Cu5Ga2S7 (110) (C2); ML-RPBE; sulfur adsorption energy calculated with the RPBE functional: 0.54 eV
Si(110)–ZrBi interface; ML-r2SCAN; specific interfacial energy: 0.36 J m-2
MgGeN2 (magnesium germanium nitride) (I-42d), N(Ge) defect; ML-r2SCAN with HSE06 band edges (remark: further charges may be stable); donor level (+/0) above E_v: 2.18 eV
SrHfCu (P-62m); ML-r2SCAN; formation energy per atom: 0.12 eV per atom
YZn3Ge (I4mm), (112) surface; ML-RPBE; RPBE adsorption energy of CO: -0.51 eV
ML BiOCl supported on Cd(10-10); ML-r2SCAN+rVV10 with HSE06 band edges (remark: this method failed a lab check); n-type Schottky barrier: -0.29 eV
Mo4AuB3 (100) (I4/mcm); an ML model of the study of adsorption in HSE06+D4 (starting from r2SCAN's structures); OH adsorption energy (HSE06+D4): -1.41 eV
AgCd2AlS4 (I-42m), F(S) defect; ML-DD-RSH-CAM (remark: further charges may be stable); acceptor level (0/−) above E_v: 2.78 eV
amorphous tantalum-iron-boron (63 at.% Ta, 22 at.% Fe and 15 at.% B); ML-r2SCAN (remark: a learned potential made the glass; the modulus is about 15% above a fully relaxed glass's); Young's modulus: 170 GPa
Li4Ta3NbO12 (R3), vanadium-on-Nb substitution, in the growth that favours it most; ML-r2SCAN with HSE06 band edges (remark: further charges may be stable); formation energy with the Fermi level at midgap: 0.31 eV
Pt3AuTi4 (P-1); ML-r2SCAN; plasma frequency ω_p: 2.74 eV
ε-gallium selenide, Cl(Se) defect; ML-r2SCAN+rVV10 with HSE06 band edges (remark: further charges may be stable); acceptor level (0/−) above E_v: 1.23 eV